{"compound": "cubic Ir (iridium)", "space_group": "Fm-3m", "system": "dilute Ge solute", "method": "ML-DFT (r2SCAN)", "heat of solution from its element [eV]": 0.46}
{"compound": "tetragonal Ge (germanium)", "space_group": "I4_1/amd", "system": "dilute Ba solute", "method": "ML-DFT (r2SCAN)", "heat of solution from its element [eV]": 1.52}